A fitted model's guesses for materials that may not exist.

Q: What does ML-r²SCAN+rVV10 and r²SCAN give for NaSeO3F (C2/m)?
A: The electron polaron mass is 1.63 m_e.

Q: What does ML-DFT (r2SCAN) give for La2Zn2N3 (C2/m)?
A: The widest phonon gap is 21 cm-1.